Rough figures, taken from calculations and perturbed at random.

Turning to the yttrium-gallium pair (Y_{Al}–Ga_{Al}) in corundum (alumina), the approximate r2SCAN metastable (0/−) level relative to the valence band maximum amounts to about 6.45 eV.
The approximate HSE06 with spin–orbit coupling prediction for the ΔE_v (In0.6875Al0.3125Sb relative to InAs0.3125Sb0.6875) of Al0.3125In0.6875Sb/InSb0.6875As0.3125, strained to InAs0.3125Sb0.6875 (001) (remark: a layer has next to no gap) is about -0.08 eV.
Next is a BiTeI/W0.25Mo0.75S2 heterobilayer, where approximate r2SCAN+rVV10 with HSE06 band edges puts the ΔE_c (BiTeI relative to Mo0.75W0.25S2) at about -1.06 eV.
At the approximate r2SCAN level, the E_seg (relative to bulk In0.25Ga0.75As) for Sc in place of Ga or In at the interface of In0.25Ga0.75As on GaAs(001) (0.78×10¹⁴ per cm²) is 0.1 eV.
The short answer is that the approximate HSE06 site-energy difference ΔE (In0.25Ga0.75As interior − GaAs interior) for Sc substituting for Ga or In at the In0.25Ga0.75As/GaAs(001) interface (1.56×10¹⁴ per cm²) is -0.3 eV.
Note on the oxygen-boron pair (O_{i}–B_{C}) in 4H-silicon carbide: (2+/+) level relative to the valence band maximum with approximate r2SCAN is about -0.2 eV.
This section concerns substitutional Sn on the Si site at the GaP/Si(001) interface (1.69×10¹⁴ per cm²), whose segregation energy from bulk Si in approximate r2SCAN is 0.0 eV.
For a system consisting of the strontium-nitrogen pair (Sr_{Zr}–N_{O}) in monoclinic zirconia, the approximate r2SCAN metastable (2−/3−) level relative to the valence band maximum is about 1.58 eV.
Within approximate r2SCAN, the energy of the lowest-lying structure found with net charge +1 and pair distance 4.84 Å, referenced to the closest pair for the vacancy-sodium pair (V_{O}–Na_{Sr}) in antiferrodistortive strontium titanate (remark: sensitive to the host's soft mode; the perfect host can distort, which the reference lacks) comes to about -0.25 eV.
For Ge/Ga0.8125In0.1875P, strained to Ge (110) (remark: this method failed a lab check: barrier for electrons), the approximate HSE06 with spin–orbit coupling ΔE_c (In0.1875Ga0.8125P relative to Ge) is 0.27 eV.
If approximate HSE06 with spin–orbit coupling is used for GaP0.9375As0.0625/AlP, strained to AlP (001), the resulting ΔE_c (AlP relative to GaAs0.0625P0.9375) is about -0.42 eV.
In approximate PBE0, the (+/0) level relative to the valence band maximum associated with the oxygen-titanium pair (O_{i}–Ti_{Hf}) in monoclinic hafnium oxide is 1.60 eV.
If approximate r2SCAN+rVV10 is used for the N-terminated Ta2N(11−21)–Cu3Au(111) interface, the resulting ideal work of separation is about 1.86 J/m².
If approximate r2SCAN is used for Cl_i at the Si0.75Ge0.25/Si(001) heterointerface (0.84×10¹⁴ per cm²) (remark: the alloy is an ordered stand-in), the resulting segregation energy from bulk Si is -0.01 eV.
Approximate r2SCAN puts the vacancy–solute binding energy (positive values indicate attraction) for the palladium–vacancy pair moving on the copper sublattice in fcc copper (Fm-3m, cubic) at -0.01 eV.
Based on approximate HSE06, the metastable (−/2−) level's depth below the conduction band minimum for Zn on Al's site next to Zr on Al's site in alpha-Al2O3 (R-3c) is estimated at about -0.16 eV.
Estimated Φ_Bp for Cmcm SrSn(010) on F-43m GaAs(110) (remark: this method failed a lab check: a barrier's change between two metals on one substrate) (approximate r2SCAN+rVV10 with HSE06 band edges): about 1.09 eV.
